Surrogate-model predictions

1. ferroelectric orthorhombic HfO2, C_O-Co_i pair: surrogate HSE06 binding energy (Fermi level at the conduction band's bottom) 0.07 eV
2. diamond cubic Si, Pd-on-Si substitution with Pd substituting for Si as its nearest neighbour: ML-predicted HSE06 binding energy of the neutral pair 1.27 eV
3. beta-Ga2O3 [C2/m], Ca substituting for Ga directly beside a single Fe interstitial: estimated HSE06 binding energy (positive if they attract) (Ca_Ga(-1) + Fe_i(+1) → Ca_Ga–Fe_i(0)) 0.55 eV
4. α-quartz SiO2, first-neighbour pair formed by the Nb-on-Si substitution and an extra H atom between lattice sites: estimated HSE06 binding energy (positive if they attract) (Nb_Si(0) + H_i(+1) → Nb_Si–H_i(+1)) 0.42 eV